Formula, Space group, Case, Method, Remark, Transition level above valence band (+1/0) [eV]
Ba2Bi2O7, Imma, Cl dopant on an O site (ClO), ML-HSE06, further charges may be stable, 1.40
BeZn2Cr6Se12, Fd-3m, Zn vacancy, ML-HSE06, further charges may be stable, 0.11
H8C7SNO, C2, C self-interstitial (C_i), ML-r2SCAN+rVV10 with HSE06 band edges, further charges may be stable, 1.09
BaGaSnH, P3m1, Eu dopant on a Ba site (EuBa), ML-HSE06, further charges may be stable, 0.12
HgCd2O3, R-3m, Cl dopant on an O site (ClO), ML-r2SCAN with HSE06 band edges, further charges may be stable, 1.31
ZnIn2S4, I-4, In self-interstitial (In_i), ML-HSE06, further charges may be stable, 2.64
CsMoS2, P-43m, S self-interstitial (S_i), ML-HSE06, further charges may be stable, 0.21
IrF3, R-3c, S dopant on a F site (SF), ML-HSE06, further charges may be stable, 0.36
Y2O3, C2/m, O self-interstitial (O_i), ML-r2SCAN with HSE06 band edges, further charges may be stable, 0.64
Y2Hf2O5Se2, I4/mmm, Zr dopant on an Y site (ZrY), ML-r2SCAN with HSE06 band edges, further charges may be stable, 2.17
SrBiO2Br, Cmcm, Br vacancy, ML-r2SCAN with HSE06 band edges, further charges may be stable, 3.24
ZrO2, P-43m, Mg dopant on a Zr site (MgZr), ML-HSE06, further charges may be stable, 1.10
Si, P63/mmc, Nb on Si's site, ML-r2SCAN with HSE06 band edges, further charges may be stable, 0.24
HfTi3S8, P-1, S self-interstitial (S_i), ML-r2SCAN with HSE06 band edges, further charges may be stable, 0.41
Ca2Cd3Sn5Te5O30, P-421m, Cd-on-Te antisite defect (CdTe), ML-r2SCAN+rVV10 with HSE06 band edges, further charges may be stable, 0.67
HgZrSi3O9, P-6c2, Si-on-Zr antisite defect (SiZr), ML-r2SCAN with HSE06 band edges, further charges may be stable, 0.96
HgCd2S3, Cc, Ag dopant on a Hg site (AgHg), ML-HSE06, further charges may be stable, 0.06
In2AsP, P-4m2, vacant In site (VIn), ML-HSE06, further charges may be stable, 0.84
CdGa4P4S, R3m, C dopant on a P site (CP), ML-r2SCAN with HSE06 band edges, further charges may be stable, 0.01
La2SnO5, C2/c, vacant O site (VO), ML-DD-RSH-CAM, further charges may be stable, 4.14
GaAlAs2, R3m, Si dopant on a Ga site (SiGa), ML-HSE06, further charges may be stable, 1.73
ZnGa2O4, P21/c, Pm on Zn's site, ML-HSE06, further charges may be stable; 4f levels left out, 3.92
MgTi2O2(PO4)2, P21/c, Nb on Ti's site, ML-HSE06, further charges may be stable, 3.92
Ba3MgSb2O9, P63/mmc, C dopant on an O site (CO), ML-r2SCAN with HSE06 band edges, further charges may be stable, 2.71
Ca2TiO4, Pnma, Co dopant on a Ca site (CoCa), ML-r2SCAN with HSE06 band edges, further charges may be stable, 1.87
YPSe3S, P-1, Br dopant on a Se site (BrSe), ML-r2SCAN+rVV10 with HSE06 band edges, further charges may be stable, 1.23
Ta2Ni3S8, Pbam, Mo on Ta's site, ML-HSE06, further charges may be stable, 0.67
BaSi2O5, Cmce, C dopant on an O site (CO), ML-r2SCAN with HSE06 band edges, further charges may be stable, 2.57
CsMg3ZnCdInS7, P-1, F dopant on a S site (FS), ML-HSE06, further charges may be stable, 2.53
PbO, Fm-3m, vacant Pb site (VPb), ML-HSE06, further charges may be stable, 0.09
CdZnP4, Cc, Zn-on-P antisite defect (ZnP), ML-r²SCAN, further charges may be stable, 0.93
alpha-Bi2Mo3O12, -, Cd dopant on a Mo site (CdMo), ML-HSE06, further charges may be stable, 1.13